Machine-learning estimates, not calculations

cubic NaCl(110) with an emplectite BiCuS2(001) overlayer
functional: estimated r²SCAN+rVV10
work of separation: 0.27 J/m²

hexagonal YCu5(0001) with a tetragonal Ta2Se(001) overlayer
functional: estimated r²SCAN+rVV10
work of separation: 1.29 J/m²

P-3m1 Hf2N2S(0001) on Cmc21 Ag2GeS3(100)
functional: estimated r²SCAN+rVV10
work of separation: 0.57 J/m²

B2 YAg(111) with a cubic LaNi2(111) overlayer
functional: estimated r²SCAN+rVV10
work of separation: 2.62 J/m²

Ta2Si(112) (CuAl2 structure) covered by In(101)
functional: estimated r²SCAN+rVV10
remark: this method has passed no lab check, and failed one on pairs that react
work of separation: 2.27 J/m²

cubic CoGa(110) with a face-centered cubic Ni(100) overlayer
functional: estimated r²SCAN+rVV10
work of separation: 4.01 J/m²

hexagonal WS2(0001) with a trigonal TiTe2(0001) overlayer
functional: estimated r²SCAN+rVV10
remark: this method failed a lab check: work of separation
work of separation: 0.27 J/m²

trigonal CaZn2P2(0001) with a cubic VN(100) overlayer
functional: estimated r²SCAN+rVV10
remark: this method failed a lab check: work of separation
work of separation: 0.93 J/m²

cubic Cu3Au(100) with a rutile IrO2(100) overlayer
functional: estimated r²SCAN+rVV10
work of separation: 2.6 J/m²

β-Mg2Si(111) with an orthorhombic ZrPtGe(001) overlayer
functional: estimated r²SCAN+rVV10
remark: this method failed a lab check: work of separation
work of separation: 2.08 J/m²

Al(111) on TiSi(210) (FeB structure)
functional: estimated r²SCAN+rVV10
remark: this method has passed no lab check, and failed one on pairs that react
work of separation: 2.11 J/m²

tetragonal NiF2(100) with a rutile RuO2(100) overlayer
functional: estimated r²SCAN+rVV10
remark: this method failed a lab check: work of separation
work of separation: 2.4 J/m²